These calculated values have been blurred a little, so none is exact.

Within the approximate HSE06 + SOC approximation, the valence band offset ΔE$_{v}$ (positive if lower in In$_{0.125}$Al$_{0.0625}$Ga$_{0.8125}$Sb) for the aluminum antimonide/In$_{0.125}$Al$_{0.0625}$Ga$_{0.8125}$Sb heterojunction, pseudomorphic on GaSb(001) takes the value -0.58 eV.
In the approximate DFT-r2SCAN description of the W(In) alloy at 750 K, the Gibbs free energy of grain boundary segregation is -1.27 eV.
Checked the approximate DFT-HSE06 E$_{bind}$ for Fermi level at the host's own trapped hole's level (> 0 is attractive) for a defect pair of niobium replacing titanium and an interstitial hydrogen atom in rutile TiO$_{2}$ (remark: sensitive to the host's soft mode) and got 0.2 eV.
The approximate DFT-HSE06 value of the metastable (-2/-1) level's depth below the conduction band minimum for a defect pair of zirconium replacing hafnium and an oxygen interstitial in HfO$_{2}$ (#29) is 4.3 eV.
At the approximate DFT-HSE06 level, the migration barrier for 3D diffusion for B$_{i}$ diffusion in Ge (singly positive) is 0.6 eV.
At the approximate DFT-r2SCAN level, the Gibbs free energy of grain boundary segregation for chlorine in ruthenium at 400 K is about -1.80 eV.
The short answer is that the approximate r2SCAN (Ansatz, unrelaxed) change in n-type Schottky barrier height for the phosphorus dopant replacing silicon at site 3 of atomic plane 3 (coordinated by 4 Si) at the interface between silicon and amorphous Co$_{0.50}$Si$_{0.50}$, sample 2 is about -0.53 eV.
Within approximate r2SCAN+rVV10, the unrelaxed work of separation W$_{sep}$ for monolayer WSi2N4 on ZrSiTe comes to 0.14 J/m2.
What does approximate r2SCAN+rVV10 with HSE06 band edges give for the conduction band offset ΔE$_{c}$ (positive if lower in CaMnO$_{3}$) of the Pm$\bar{3}$m lanthanum aluminate (110)/Pnma calcium manganite (001) heterojunction? 3.74 eV.
The value we adopt for the approximate DFT-r2SCAN conduction band offset ΔE$_{c}$ (positive if lower in GaN) of the interface of AlN grown on (0001) GaN is about 1.5 eV.
We consider a film of Mo$_{3}$Zn on a-ZrO$_{2}$ (remark: a learned potential made the glass; doubtful), for which the approximate r2SCAN with HSE06 band edges p-type barrier height is 3.98 eV.
Going by approximate DFT-HSE06, the interstitial site energy in the bulk-like region of Si, referenced to the main interfacial site for the Ge/Si(001) heterojunction with Li incorporated interstitially at the interface (at a coverage of 1.69 × 10¹⁴ atoms cm⁻²) should be 0.01 eV.
